A fitted model's guesses for real and hypothetical materials (not simulated directly).

When CaBe4Te5 [I-4m2] (temperature: 300) is calculated with ML-r2SCAN, the mean lattice thermal conductivity with one isotope of each element at 300 K by the Boltzmann equation in r2SCAN is 6.6 W/(m K). When C15H17N3OS [P-1] (at a temperature of 300 K) is calculated with ML-r2SCAN, the isotopically pure lattice thermal conductivity is 1.56 W/(m K).